ML-r²SCAN with HSE06 band edges predicts that a Mg antisite on the Ca site (MgCa) in trigonal Mg2CaAs2 (space group P-3m1) (at the allowed chemical potentials that minimize its formation energy) (remark: further charges may be stable) has a formation energy with Fermi level in mid gap of 0.36 eV.
ML-r²SCAN+rVV10 with HSE06 band edges predicts that Mn on In's site in In3GaAs4 (space group P-43m) (in the growth that favours it most) (remark: further charges may be stable) has a formation energy with Fermi level in mid gap of 0.72 eV.
ML-r²SCAN with HSE06 band edges predicts that interstitial Sn (Sn_i) in orthorhombic ordered Sn0.25Ge0.25Si0.5 (space group I212121) (at the allowed chemical potentials that minimize its formation energy) (remark: further charges may be stable) has a formation energy with Fermi level in mid gap of 3.41 eV.
ML-r²SCAN with HSE06 band edges predicts that a N dopant on an O site (NO) in rhombohedral InScO3 (space group R-3) (at the allowed chemical potentials that minimize its formation energy) (remark: further charges may be stable) has a formation energy with Fermi level in mid gap of 2.99 eV.
ML-r²SCAN+rVV10 with HSE06 band edges gives Fe on Sm's site in Sm3Au3Bi4 (space group I-43d) (in the growth that favours it most) (remark: further charges may be stable) a formation energy with Fermi level in mid gap of 2.21 eV.
ML-r²SCAN with HSE06 band edges predicts that interstitial I (I_i) in trigonal ScHgIO6 (space group P312) (at the allowed chemical potentials that minimize its formation energy) (remark: further charges may be stable) has a formation energy with Fermi level in mid gap of 2.54 eV.
ML-r²SCAN+rVV10 with HSE06 band edges predicts that a P dopant on a Ba site (PBa) in monoclinic MnBaGe3S7 (space group P2/m) (at the allowed chemical potentials that minimize its formation energy) (remark: further charges may be stable) has a formation energy with Fermi level in mid gap of 1.84 eV.
ML-r²SCAN with HSE06 band edges gives O vacancy in Ca2ZnO3 (space group Pnma) (in the growth that favours it most) (remark: further charges may be stable) a formation energy with Fermi level in mid gap of 1.25 eV.